{"compound": "tetragonal MgZn2Cd2Se5", "space_group": "I-4m2, No. 119", "system": "neutral Mg-site vacancy, Mg-rich", "method": "ML-r²SCAN+rVV10", "formation energy E_f [eV]": 5.15}
{"compound": "rhombohedral Na3SrMnCN2", "space_group": "R-3, No. 148", "system": "neutral C-site vacancy, C-rich", "method": "ML-r²SCAN", "formation energy E_f [eV]": 1.54}
{"compound": "tetragonal IrGa4", "space_group": "I4_1/acd, No. 142", "system": "neutral Ir-site vacancy, Ir-rich", "method": "ML-r²SCAN", "formation energy E_f [eV]": 2.34}
{"compound": "tetragonal La5Ir2AgIn2", "space_group": "P4/mbm, No. 127", "system": "neutral Ir-site vacancy, Ir-rich", "method": "ML-r²SCAN", "formation energy E_f [eV]": 1.78}
{"compound": "triclinic LaPd3", "space_group": "P-1, No. 2", "system": "neutral Pd-site vacancy, Pd-rich", "method": "ML-r²SCAN", "formation energy E_f [eV]": 0.98}
{"compound": "In2GeTe", "space_group": "I-42d", "system": "neutral Ge vacancy, Ge-rich", "method": "ML-r²SCAN+rVV10", "formation energy E_f [eV]": 1.79}
{"compound": "rhombohedral InRhS3", "space_group": "R3m, No. 160", "system": "neutral In-site vacancy, In-rich", "method": "ML-r²SCAN+rVV10", "formation energy E_f [eV]": 3.64}
{"compound": "Al2GeO4F2", "space_group": "Pnma", "system": "neutral Ge vacancy, Ge-rich", "method": "ML-r²SCAN", "formation energy E_f [eV]": 11.96}
{"compound": "triclinic K3Y3AgMg4GaSe3S9", "space_group": "P1, No. 1", "system": "neutral S-site vacancy, S-rich", "method": "ML-r²SCAN", "formation energy E_f [eV]": 3.30}
{"compound": "monoclinic CsTiO3", "space_group": "C2/m, No. 12", "system": "neutral Cs-site vacancy, Cs-rich", "method": "ML-r²SCAN", "formation energy E_f [eV]": 4.66}
{"compound": "MgS", "space_group": "Fm-3m", "system": "neutral S vacancy, S-rich", "method": "ML-HSE06", "formation energy E_f [eV]": 4.77}
{"compound": "Sn8ON2", "space_group": "C2/m", "system": "neutral O vacancy, O-rich", "method": "ML-r²SCAN", "formation energy E_f [eV]": 3.07}
{"compound": "triclinic Na4Hf2ScTaSiN8", "space_group": "P1, No. 1", "system": "neutral N-site vacancy, N-rich", "method": "ML-r²SCAN", "formation energy E_f [eV]": 3.76}
{"compound": "monoclinic NaYGe2O6", "space_group": "C2/c, No. 15", "system": "neutral Na-site vacancy, Na-rich", "method": "ML-r²SCAN", "formation energy E_f [eV]": 5.53}
{"compound": "triclinic C14H9Cl2NO5", "space_group": "P-1, No. 2", "system": "neutral Cl-site vacancy, Cl-rich", "method": "ML-r²SCAN", "formation energy E_f [eV]": 2.25}
{"compound": "orthorhombic Cu2GeTe2S", "space_group": "Imm2, No. 44", "system": "neutral Cu-site vacancy, Cu-rich", "method": "ML-r²SCAN", "formation energy E_f [eV]": 0.23}
{"compound": "C11H8N4", "space_group": "P21/m", "system": "neutral H vacancy, H-rich", "method": "ML-r²SCAN", "formation energy E_f [eV]": 1.92}
{"compound": "cubic MgCd3Te4", "space_group": "P-43m, No. 215", "system": "neutral Te-site vacancy, Te-rich", "method": "ML-r²SCAN+rVV10", "formation energy E_f [eV]": 3.01}
{"compound": "CaMnMo2O8", "space_group": "I-4m2", "system": "neutral O vacancy, O-rich", "method": "ML-r²SCAN+U", "formation energy E_f [eV]": 4.89}
{"compound": "tetragonal Mo5Si3", "space_group": "I4/mcm, No. 140", "system": "neutral Si-site vacancy, Si-rich", "method": "ML-r²SCAN", "formation energy E_f [eV]": 2.37}
{"compound": "hexagonal Zr5Ir3", "space_group": "P6_3/mcm, No. 193", "system": "neutral Ir-site vacancy, Ir-rich", "method": "ML-r²SCAN", "formation energy E_f [eV]": 3.41}
{"compound": "tetragonal CaPt4Sn2", "space_group": "I4/mcm, No. 140", "system": "neutral Pt-site vacancy, Pt-rich", "method": "ML-r²SCAN", "formation energy E_f [eV]": 0.80}
{"compound": "tetragonal LaCoC", "space_group": "P4_2/mmc, No. 131", "system": "neutral C-site vacancy, C-rich", "method": "ML-r²SCAN", "formation energy E_f [eV]": 1.94}
{"compound": "Ag2ZnSiSe4", "space_group": "Pc", "system": "neutral Zn vacancy, Zn-rich", "method": "ML-r²SCAN", "formation energy E_f [eV]": 2.81}